Estimated by a model fitted to DFT

At the ML-estimated r2SCAN+rVV10 level, WC-type MoP (10-10) covered by orthorhombic NbB (111) shows a work of separation of 3.65 J/m². According to ML-estimated r2SCAN+rVV10, tetragonal PdS (101) covered by cubic RhSi (110) (remark: this method failed a lab check: work of separation) has a work of separation of 1.9 J/m². At the ML-estimated r2SCAN+rVV10 level, trigonal MgBr2 (0001) covered by tetragonal CaMoO4 (101) shows a work of separation of 0.26 J/m². According to ML-estimated r2SCAN+rVV10, tetragonal FePt (001) covered by CrB-type NiB (010) has a work of separation of 4.61 J/m². At the ML-estimated r2SCAN+rVV10 level, Li(110) on Ta-ended TaB2(0001) (aluminium diboride structure) (remark: this method has passed no lab check, and failed one on pairs that react) shows a work of separation of 2.42 J/m². According to ML-estimated r2SCAN+rVV10, trigonal Co2AlSi2 (0001) covered by fcc Cu (111) has a work of separation of 3.09 J/m². At the ML-estimated r2SCAN+rVV10 level, rhombohedral MgPdF6 (01-12) covered by α-Ta (110) (remark: this method failed a lab check: work of separation) shows a work of separation of 5.79 J/m². At the ML-estimated r2SCAN+rVV10 level, cubic HfN (100) covered by tetragonal Nb5Si3 (100) shows a work of separation of 2.74 J/m².